| crystal | symmetry | theory | remark | predicted least direct gap [eV] |
|---|---|---|---|---|
| Cr3RbF8 | P2/m | ML-HSE06 hybrid DFT | - | 2.01 |
| AlGeSe3 | R-3 | ML-HSE06+D3 | - | 2.51 |
| ZrInCuSe4 | P-3 | ML-HSE06 hybrid DFT | - | 1.10 |
| PtFr2H3 | C2/c | ML-HSE06 hybrid DFT | - | 2.03 |
| Al2TlRbBr8 | R-3 | ML-r2SCAN+rVV10 | - | 4.73 |
| NaGeB5O9 | P2_1/c | ML-r2SCAN meta-GGA | - | 5.16 |
| Sc2VTe4 | R3 | ML-HSE06 hybrid DFT | - | 1.19 |
| V3AlN6 | P1 | ML-r2SCAN meta-GGA | - | 0.95 |
| Rb2WSe2S2 | Pnma | ML-HSE06 hybrid DFT | - | 2.44 |
| C12H9BrAs2O4S | Cc | ML-HSE06 hybrid DFT | - | 4.17 |
| Gd6Si2W4O25 | F-43m | ML-r2SCAN meta-GGA | - | 3.27 |
| HfLu2PtO6 | Cm | ML-r2SCAN meta-GGA | - | 2.22 |
| C12H7F4Br2NO | P-1 | ML-r2SCAN+rVV10 | - | 3.14 |
| Ba2CaCu2ZnO6 | P4/mmm | ML-HSE06 hybrid DFT | - | 2.63 |
| Li2Mg(CO3)2(O2) | C2/c | ML-r2SCAN+U | - | 4.50 |
| SnZnRbLi | P2_1/m | ML-HSE06 hybrid DFT | - | 0.74 |
| NaKS2O7 | P-1 | ML-r2SCAN+rVV10 | - | 6.30 |
| GaMgAgSe3 | Cc | ML-HSE06 hybrid DFT | - | 1.77 |
| RuOF | R-3m | ML-r2SCAN+rVV10 | - | 0.52 |
| ordered RbLiSe0.5S0.5 | P4/nmm | ML-HSE06 hybrid DFT | - | 3.51 |
| C4H12AlN | P2_1/c | ML-r2SCAN+rVV10 | - | 5.63 |
| Cu3In5HP4O16 | C2/c | ML-r2SCAN+U | - | 1.40 |
| Ti4H14C16SeO5 | P-1 | ML-HSE06 hybrid DFT | - | 2.53 |
| SrInF6 | P-1 | ML-r2SCAN+U | - | 1.54 |
| SrCeF6 | Fm-3m | ML-HSE06 hybrid DFT | - | 5.66 |
| TlBaBr3 | Cmcm | ML-r2SCAN+rVV10 | - | 3.92 |
| BaY2ThZrS2N4 | R3m | ML-r2SCAN meta-GGA | - | 1.97 |
| RhMgCa2O6 | C2/m | ML-HSE06 hybrid DFT | - | 1.21 |
| C12H13N3Te2Cr | P-1 | ML-r2SCAN+rVV10 | - | 1.35 |
| RbScS2 | P63/mmc | ML-HSE06 hybrid DFT | - | 3.64 |
| Pt2BaS4 | P2_1/m | ML-r2SCANh | - | 2.19 |
| TmNaTe2 | R-3m | ML-HSEsol | 4f levels left out | 3.16 |